Neural-network predictions for possibly hypothetical materials (not calculations).

We ran ML-r2SCAN with hybrid band edges on the 4H-SiC–Pr₀.₇B₀.₃O₁.₀₉N₀.₂₇ interface (remark: a learned potential made the glass; this method failed a lab check; 4f levels left out) and found that its ΔEc (Pr₀.₇B₀.₃O₁.₀₉N₀.₂₇ relative to 4H-SiC) is 0.29 eV.
When the 4H-SiC–Mg₀.₆B₀.₄O₀.₇₃N₀.₃₁ interface is calculated with ML-r2SCAN with hybrid band edges (remark: a learned potential made the glass; this method failed a lab check), the ΔEc (Mg₀.₆B₀.₄O₀.₇₃N₀.₃₁ relative to 4H-SiC) is 0.82 eV.
We ran ML-r2SCAN with hybrid band edges on the GaN–Ga₂Zn₂O₅ interface (remark: a learned potential made the glass; this method failed a lab check) and found that its ΔEc (Ga₂Zn₂O₅ relative to GaN) is -0.02 eV.
When the 4H-SiC–Si₀.₆Ba₀.₄O₁.₆ interface is calculated with ML-r2SCAN with hybrid band edges (remark: a learned potential made the glass; this method failed a lab check), the ΔEc (Si₀.₆Ba₀.₄O₁.₆ relative to 4H-SiC) is 1.75 eV.